Surrogate-model predictions

4H-SiC, Cl–Al complex (Cl_{C}–Al_{Si}) by estimated HSE → pair binding energy (energy cost of separating the pair) for (Al_{Si}-Cl_{C}) (q = +1) formed from Al_{Si} (q = -1) + Cl_{C} (q = +2) 1.66 eV
alpha-quartz SiO2 (P3221), complex of the vanadium interstitial and a substitutional Na impurity at the Si site by estimated HSE → pair binding energy (energy cost of separating the pair) for (Na_{Si}-vanadium_{i}) (q = +2) formed from Na_{Si} (q = 0) + vanadium_{i} (q = +2) 3.03 eV
baddeleyite (ZrO2), Sn–La complex (Sn_{Zr}–La_{Zr}) by ML-HSE → pair binding energy (energy cost of separating the pair) for Fermi level at the host's own trapped hole's level 0.25 eV
rutile (TiO2), vacancy–O complex (V_{Ti}–O_{Ti}) by ML-predicted HSE → pair binding energy (energy cost of separating the pair) for (O_{Ti}-V_{Ti}) (q = -6) formed from O_{Ti} (q = -2) + V_{Ti} (q = -4) 0.02 eV
diamond-cubic Ge (Fd-3m), Si on Ge's site next to Te on Ge's site by estimated HSE → pair binding energy (energy cost of separating the pair) for (Si_{Ge}-Te_{Ge}) (q = +2) formed from Si_{Ge} (q = 0) + Te_{Ge} (q = +2) -0.08 eV
β-Ga2O3 (C2/m), Re–In complex (Re_{Ga}–In_{Ga}) by ML-HSE → pair binding energy (energy cost of separating the pair) for (In_{Ga}-Re_{Ga}) (q = +1) formed from In_{Ga} (q = 0) + Re_{Ga} (q = +1) 0.01 eV
alpha-Al2O3, Cu–Cd complex (Cu_{i}–Cd_{Al}) by surrogate HSE → pair binding energy (energy cost of separating the pair) for (Cd_{Al}-Cu_{i}) (q = 0) formed from Cd_{Al} (q = -1) + Cu_{i} (q = +1) 0.69 eV
C (Fd-3m), Si on C's site next to interstitial C by ML-predicted HSE → pair binding energy (energy cost of separating the pair) for (Si_{C}-C_{i}) (q = +1) formed from Si_{C} (q = 0) + C_{i} (q = +1) 1.29 eV
wurtzite AlN (P63mc), Fe on Al's site next to Sn on Al's site by ML-HSE → pair binding energy (energy cost of separating the pair) for neutral pair from neutral constituents 1.95 eV
Cu2O (Pn-3m), Cl on O's site next to N on O's site by surrogate HSE → pair binding energy (energy cost of separating the pair) for neutral pair from neutral constituents 1.26 eV
α-quartz GeO2, C–Ag complex (C_{i}–Ag_{Ge}) by ML-HSE → pair binding energy (energy cost of separating the pair) for (Ag_{Ge}-C_{i}) (q = -1) formed from Ag_{Ge} (q = -2) + C_{i} (q = +1) 4.18 eV
rutile SnO2 (P42/mnm), Na on Sn's site next to Sb on Sn's site by ML-predicted HSE → pair binding energy (energy cost of separating the pair) for neutral pair from neutral constituents 2.87 eV
Si, complex of the vanadium interstitial and the Co interstitial by ML-estimated HSE → pair binding energy (energy cost of separating the pair) for (Co_{i}-vanadium_{i}) (q = 0) formed from Co_{i} (q = 0) + vanadium_{i} (q = 0) 0.93 eV
HfZrO4 (Pc), Ge on Hf's site next to interstitial H, an ordered alloy by estimated HSE → pair binding energy (energy cost of separating the pair) for (Ge_{Hf}-H_{i}) (q = -1) formed from Ge_{Hf} (q = 0) + H_{i} (q = -1) 1.03 eV
InP, Nb–Mg complex (Nb_{In}–Mg_{In}) by estimated HSE → pair binding energy (energy cost of separating the pair) for (Mg_{In}-Nb_{In}) (q = -1) formed from Mg_{In} (q = -1) + Nb_{In} (q = 0) 0.02 eV
GaP, Si–Fe complex (Si_{Ga}–Fe_{Ga}) by ML-HSE → pair binding energy (energy cost of separating the pair) for EF at the CBM 0.43 eV
cubic Y2O3, Ta–Cl complex (Ta_{Y}–Cl_{O}) by surrogate HSE → pair binding energy (energy cost of separating the pair) for (Cl_{O}-Ta_{Y}) (q = -2) formed from Cl_{O} (q = -1) + Ta_{Y} (q = -1) 1.08 eV
GaN, Cd–Ba complex (Cd_{Ga}–Ba_{Ga}) by ML-estimated HSE → pair binding energy (energy cost of separating the pair) for neutral pair from neutral constituents 0.81 eV
zinc-blende SiGe (F-43m), Al on Ge's site next to interstitial O, an ordered alloy by estimated HSE → pair binding energy (energy cost of separating the pair) for neutral pair from neutral constituents 0.54 eV
monoclinic HfO2 (P21/c), vacancy–Cu complex (V_{Hf}–Cu_{Hf}) by surrogate HSE → pair binding energy (energy cost of separating the pair) for (Cu_{Hf}-V_{Hf}) (q = 0) formed from Cu_{Hf} (q = 0) + V_{Hf} (q = 0) 1.24 eV
ZnO, Si–Be complex (Si_{O}–Be_{Zn}) by surrogate HSE → pair binding energy (energy cost of separating the pair) for neutral pair from neutral constituents 0.54 eV
cubic Sc2O3, Mn–Ag complex (Mn_{Sc}–Ag_{Sc}) by ML-HSE → pair binding energy (energy cost of separating the pair) for neutral pair from neutral constituents 1.18 eV
tetragonal SrTiO3 (I4/mcm), Si on Sr's site next to W on Ti's site by ML-estimated HSE → pair binding energy (energy cost of separating the pair) for (Si_{Sr}-W_{Ti}) (q = +1) formed from Si_{Sr} (q = 0) + W_{Ti} (q = +1) 0.16 eV
romarchite (SnO), Si–Na complex (Si_{Sn}–Na_{Sn}) by estimated HSE → pair binding energy (energy cost of separating the pair) for (Na_{Sn}-Si_{Sn}) (q = 0) formed from Na_{Sn} (q = -1) + Si_{Sn} (q = 0) + h⁺ 0.3 eV
2H-WSe2 (P63/mmc), Si–O complex (Si_{W}–O_{Se}) by ML-estimated HSE → pair binding energy (energy cost of separating the pair) for (O_{Se}-Si_{W}) (q = -1) formed from O_{Se} (q = 0) + Si_{W} (q = -1) 0.2 eV
wurtzite BeO, Li–Ti complex (Li_{i}–Ti_{Be}) by surrogate HSE → pair binding energy (energy cost of separating the pair) for (Ti_{Be}-Li_{i}) (q = -2) formed from Ti_{Be} (q = -1) + Li_{i} (q = -1) 2.23 eV
bixbyite In2O3, Hf–Cu complex (Hf_{In}–Cu_{In}) by ML-estimated HSE → pair binding energy (energy cost of separating the pair) for EF at midgap 0.54 eV
2H-MoS2 (P63/mmc), Cr–P complex (Cr_{i}–P_{S}) by ML-HSE → pair binding energy (energy cost of separating the pair) for neutral pair from neutral constituents 1.83 eV
beta-Si3N4, Sr–Ga complex (Sr_{Si}–Ga_{Si}) by estimated HSE → pair binding energy (energy cost of separating the pair) for neutral pair from neutral constituents 0.9 eV
CuAu-I ordered GaInAs2 (P-4m2), N–F complex (N_{i}–F_{i}), chemically ordered alloy by ML-predicted HSE → pair binding energy (energy cost of separating the pair) for (F_{i}-N_{i}) (q = 0) formed from F_{i} (q = -1) + N_{i} (q = +1) 0.95 eV
rhombohedral perovskite AlLaO3, Li–Na complex (Li_{i}–Na_{Al}) by ML-predicted HSE → pair binding energy (energy cost of separating the pair) for EF at the VBM -0.02 eV
sinoite (Si2N2O), Fe–N complex (Fe_{i}–N_{O}) by ML-HSE → pair binding energy (energy cost of separating the pair) for (N_{O}-Fe_{i}) (q = 0) formed from N_{O} (q = -1) + Fe_{i} (q = +1) 1.57 eV